Formula, Symmetry, System, Functional, Remark, Result
Al₉Mg₂La, "P6/mmm, #191", -, ML-DFT-r2SCAN, -, volume 19.5 Å³ per atom
Cu₂HfRb₄Te₂AsS₁₂, "P1, #1", 300 K, ML-DFT-r2SCAN, -, lattice thermal diffusivity 0.315 mm²/s
AgPr₃H₁₀F₈, "Pmmm, #47", -, ML-DFT-r2SCAN, 4f levels left out, r2SCAN gap without the coupling 3.23 eV
ordered BiTe₀.₅S₂.₅, "P3̄, #147", -, ML-r²SCAN+rVV10, -, predicted least direct gap 1.06 eV
Y5Ir2Pd2, Cmce, -, ML-DFT-r2SCAN, -, mean interband ε2 from 800 to 2500 nm 39.5
Na2Mg3F8, R-3m, -, ML-r²SCAN shifted to the HSE06 gap, -, refractive index at long wavelengths 1.370
Bi₂Ta₃Te₅, "I4̄3m, #217", -, ML-r²SCAN shifted to the HSE06 gap, -, onset of direct absorption at 1 per μm 1.34 eV
Au₄Ni₆In₅Gd₂Ca₃, "P2₁/c, #14", -, ML-DFT-r2SCAN, -, lowest plasmon 12.0 eV